A fitted model's guesses for possibly hypothetical materials (not first-principles results).

When Fe on Sr's site in Sr2In2O5 [C2/m] is calculated with ML-DD-RSH-CAM (remark: further charges may be stable), the transition level above valence band (+1/0) is 2.99 eV.

When a Mg(Cu) center in AgCuGa2O4 [P-6m2] is calculated with ML-r2SCAN with HSE06 band edges (remark: further charges may be stable), the transition level above valence band (+1/0) is 1.60 eV.

We ran ML-HSE on a H(i) center in Ca3VN3 [Cmcm] (remark: further charges may be stable) and found that its transition level above valence band (+1/0) is 0.89 eV.

We ran ML-HSE on an As(i) center in In3GaAs4 [P-43m] (remark: further charges may be stable) and found that its transition level above valence band (+1/0) is 0.58 eV.

When a Sb(Sn) center in Ca5Sn2As6 [Pbam] is calculated with ML-r2SCAN+rVV10 with HSE06 band edges (remark: further charges may be stable), the transition level above valence band (+1/0) is 0.55 eV.

We ran ML-DD-RSH-CAM on a Sc(Ga) center in InGa3O6 [P-1] (remark: further charges may be stable) and found that its transition level above valence band (+1/0) is 1.42 eV.

When an O(N) center in zinc-blende aluminium nitride is calculated with ML-HSE (remark: further charges may be stable), the transition level above valence band (+1/0) is 4.48 eV.

We ran ML-r2SCAN with HSE06 band edges on a Ba(K) center in K2MgH4 [I4/mmm] (remark: further charges may be stable) and found that its transition level above valence band (+1/0) is 4.25 eV.

We ran ML-HSE on O vacancy in LaTiVO6 [P4mm] (remark: further charges may be stable) and found that its transition level above valence band (+1/0) is 3.04 eV.

We ran ML-HSE on an Al(Mg) center in CuMg2GaSe4 [I-42m] (remark: further charges may be stable) and found that its transition level above valence band (+1/0) is 2.21 eV.

When a Se(In) center in In4SnGeSe2 [Pbam] is calculated with ML-HSE (remark: further charges may be stable), the transition level above valence band (+1/0) is 0.24 eV.

We ran ML-r2SCAN with HSE06 band edges on a Eu(Zn) center in AgZn2GaO4 [I-42m] (remark: further charges may be stable) and found that its transition level above valence band (+1/0) is 1.30 eV.